Approximate values: calculated results with some random noise added.

Using approximate DFT-HSE06, we find that the donor ionization energy (+1/0) for Sc on Hf's site next to Si on Hf's site in HfZrO4 (Pc, an ordered alloy) (remark: the host may rearrange around Sc_Hf–Si_Hf(+1)) is 5.5 eV.
If approximate DFT-HSE06 is used for a nearest-neighbor Be_Si–Ga_Si pair in 4H-carborundum, the resulting Ec − ε(-2/-3) is 1.66 eV.
Going by approximate DFT-HSE06, the Ec − ε(+2/+1) for a nearest-neighbor La_Zr–Si_Hf pair in monoclinic HfZrO₄ (hafnium zirconate) (Pc, chemically ordered alloy) (remark: the host may rearrange around La_Zr–Si_Hf(+1); the host may rearrange around La_Zr–Si_Hf(+2)) should be about 5.3 eV.
Approximate DFT-HSE06 puts the Ec − ε(+1/-1) for a nearest-neighbor S_O–Fᵢ pair in monoclinic hafnium(IV) oxide (remark: S_O–F_i can rearrange into a lower defect) at 3.00 eV.
We consider a nearest-neighbor V_Si–Liᵢ pair in c-elemental silicon (remark: the atom fills the vacancy), for which the approximate DFT-HSE06 donor ionization energy (+1/0) is 0.4 eV.
In this work, the Ec − ε(+3/+2) for a nearest-neighbor Ca_Zr–Cl_O pair in m-zirconium(IV) oxide (remark: the host may rearrange around Ca_Zr–Cl_O(+3); Ca_Zr–Cl_O(+3) may not be converged; the host may rearrange around Ca_Zr–Cl_O(+2); a lower state of Ca_Zr–Cl_O(+2) may be missing) at the approximate DFT-HSE06 level is about 4.75 eV.
For the Ec − ε(0/-1) of a nearest-neighbor Ga_Al–V_Al pair in sapphire (aluminum(III) oxide) (remark: Ga_Al–v_Al can rearrange into a lower defect), approximate DFT-HSE06 yields 7.3 eV.
Approximate DFT-HSE06 predicts the Ec − ε(-2/-3) for a nearest-neighbor Ge_Si–V_N pair in beta-trisilicon tetranitride (P6₃/m) to be about 1.10 eV.
The short answer is that the approximate DFT-HSE06 Ec − ε(-2/-3) for a nearest-neighbor B_Mg–Ga_Mg pair in B1 magnesium monoxide (remark: B_Mg–Ga_Mg(-2) has rearranged away from the named sites; B_Mg–Ga_Mg(-3) has rearranged away from the named sites; the host may rearrange around B_Mg–Ga_Mg(-3); some electrons of B_Mg–Ga_Mg(-3) may be the host's own) is about 0.12 eV.
